Learned estimates of DFT results for materials that may not exist:

VOF<sub>3</sub> (P2<sub>1</sub>2<sub>1</sub>2<sub>1</sub>) by ML-r2SCAN + spin-orbit coupling => spin splitting of the valence band 0.35 meV
KNa<sub>11</sub>BiNb<sub>3</sub>O<sub>16</sub> (C2) by ML-r2SCAN + spin-orbit coupling => spin splitting of the valence band 0.98 meV
Na4CdAs2 (R-3m) by ML-r2SCAN + spin-orbit coupling => spin splitting of the valence band 0.00 meV
Fr<sub>3</sub>NbF<sub>8</sub> (Cmmm) by ML-r2SCAN + spin-orbit coupling => spin splitting of the valence band 0.00 meV
SrAlCr<sub>2</sub>ReO<sub>12</sub> (Cmm2) by ML-r2SCAN + spin-orbit coupling => spin splitting of the valence band 0.00 meV
Cs<sub>2</sub>Mg<sub>2</sub>FeH<sub>8</sub> (Pbam) by ML-r2SCAN + spin-orbit coupling => spin splitting of the valence band 0.00 meV
BaAcTcN4 (P21/m) by ML-r2SCAN + spin-orbit coupling => spin splitting of the valence band 0.00 meV
C<sub>15</sub>H<sub>9</sub>Cl<sub>2</sub>Co (Cmc2<sub>1</sub>) by ML-r2SCAN + spin-orbit coupling => spin splitting of the valence band 3.03 meV
LiCu<sub>3</sub>HfTe<sub>4</sub> (P-43m) by ML-r2SCAN + spin-orbit coupling => spin splitting of the valence band 0.00 meV
CoH<sub>9</sub>C<sub>16</sub>N<sub>2</sub>O<sub>7</sub>F<sub>4</sub> (P2<sub>1</sub>/c) by ML-r2SCAN + spin-orbit coupling => spin splitting of the valence band 0.00 meV
KCdScBr<sub>6</sub> (P-31c) by ML-r2SCAN + spin-orbit coupling => spin splitting of the valence band 0.00 meV
Sr<sub>2</sub>BiAg<sub>5</sub>Se<sub>6</sub> (C2/m) by ML-r2SCAN + spin-orbit coupling => spin splitting of the valence band 0.00 meV
Si<sub>15</sub>H<sub>8</sub>BrCr<sub>2</sub>FO (Pc) by ML-r2SCAN + spin-orbit coupling => spin splitting of the valence band 0.48 meV
Nb2SiS10 (P21212) by ML-r2SCAN + spin-orbit coupling => spin splitting of the valence band 0.11 meV
Rb<sub>4</sub>Y<sub>4</sub>TaInO<sub>12</sub> (P2<sub>1</sub>/c) by ML-r2SCAN + spin-orbit coupling => spin splitting of the valence band 0.00 meV
RbAgZrBr6 (P-31c) by ML-r2SCAN + spin-orbit coupling => spin splitting of the valence band 0.00 meV
Na<sub>3</sub>PtIn<sub>3</sub>O<sub>8</sub> (R-3m) by ML-r2SCAN + spin-orbit coupling => spin splitting of the valence band 0.00 meV
Tl<sub>2</sub>SnBr<sub>2</sub> (R-3m) by ML-r2SCAN + spin-orbit coupling => spin splitting of the valence band 0.00 meV
Li<sub>4</sub>CsF<sub>5</sub> (I4) by ML-r2SCAN + spin-orbit coupling => spin splitting of the valence band 0.61 meV
Li<sub>2</sub>CaPuF<sub>8</sub> (I-4) by ML-r2SCAN + spin-orbit coupling => spin splitting of the valence band 10.62 meV
MgAg2O4 (I41/a) by ML-r2SCAN + spin-orbit coupling => spin splitting of the valence band 0.00 meV
C13H11BrO5 (P-1) by ML-r2SCAN + spin-orbit coupling => spin splitting of the valence band 0.00 meV
O<sub>12</sub>H<sub>8</sub>F<sub>2</sub>N<sub>2</sub> (P2<sub>1</sub>/c) by ML-r2SCAN + spin-orbit coupling => spin splitting of the valence band 0.00 meV
MgCuBiF7 (R-3) by ML-r2SCAN + spin-orbit coupling => spin splitting of the valence band 0.00 meV
Ta2Ba3S8 (Pbam) by ML-r2SCAN + spin-orbit coupling => spin splitting of the valence band 0.00 meV
C<sub>13</sub>H<sub>21</sub>NaO<sub>4</sub> (P1) by ML-r2SCAN + spin-orbit coupling => spin splitting of the valence band 0.01 meV
BaBiMgF<sub>7</sub> (P2<sub>1</sub>/c) by ML-r2SCAN + spin-orbit coupling => spin splitting of the valence band 0.00 meV
RbKH<sub>2</sub> (R-3m) by ML-r2SCAN + spin-orbit coupling => spin splitting of the valence band 0.00 meV
RbMgB<sub>3</sub>O<sub>6</sub> (P321) by ML-r2SCAN + spin-orbit coupling => spin splitting of the valence band 0.20 meV
Ba<sub>3</sub>Ca<sub>3</sub>Se<sub>4</sub>O<sub>2</sub> (C2/c) by ML-r2SCAN + spin-orbit coupling => spin splitting of the valence band 0.00 meV
CuNbS<sub>3</sub> (Pnma) by ML-r2SCAN + spin-orbit coupling => spin splitting of the valence band 0.00 meV
PoC<sub>10</sub>As<sub>2</sub>H<sub>10</sub>Cl<sub>4</sub> (C2/m) by ML-r2SCAN + spin-orbit coupling => spin splitting of the valence band 0.00 meV